{"compound": "Lu2NiGeO6", "space_group": "P21/c", "method": "ML-r2SCAN+U", "estimated least direct gap slope with log volume [eV]": -2.25}
{"compound": "Li5Ca3Ti4O12", "space_group": "C2/m", "method": "ML-r2SCANh", "density [g/cm³]": 3.71}
{"compound": "UZrC2", "space_group": "R-3m", "method": "ML-r2SCAN+rVV10", "magnetisation [T]": 0.000}
{"compound": "Al2SbAs", "space_group": "P-4m2", "system": "V_{As}[0], As-rich", "method": "ML-r2SCAN+rVV10", "unrelaxed formation energy [eV]": 4.73}
{"compound": "Pt4Ni5Al10", "space_group": "R-3m", "method": "ML-DFT-r2SCAN", "size of the spin polarisation at Fermi level [%]": 3.2}
{"compound": "cubic KMgF3(110) on an orthorhombic Bi2O2S(011) substrate", "method": "ML-r2SCAN+rVV10 with HSE06 band edges", "conduction offset (film less substrate) [eV]": 3.76}
{"compound": "Ti3NiSb7", "space_group": "Pnma", "method": "ML-DFT-r2SCAN", "rms Fermi velocity [×10⁵ m/s]": 3.14}
{"compound": "Cs8HfMo6O24", "space_group": "P21/c", "method": "ML-DFT-r2SCAN", "Debye temperature of the mean phonon frequency [K]": 607}